Sc2ZnGe2(110) surface (space group P4/mbm) / ML-r²SCAN / surface energy γ 1.30 J/m^2